formula	space group	system	theory	remark	result
SrCoNi$_{2}$	R$\bar{3}$m, rhombohedral	(21$\bar{3}$1) surface	ML-r²SCAN	-	work function 3.10 eV
Hf$_{4}$AlC$_{3}$	P6$_{3}$/mmc, hexagonal	Al and Hf on each other's sites, charge: 0	ML-r²SCAN	-	defect formation energy E$_{form}$ of a closely spaced antisite pair 3.67 eV
Bi$_{3}$TiF$_{13}$	Cmcm, orthorhombic	-	ML-r²SCAN	-	formation energy from the elements -2.86 eV/atom
TiC in contact with α-Ga$_{2}$O$_{3}$(0001)	-	-	ML-r2SCAN with HSE06 band edges	this method failed a lab check	φ$_{Bn}$ -0.08 eV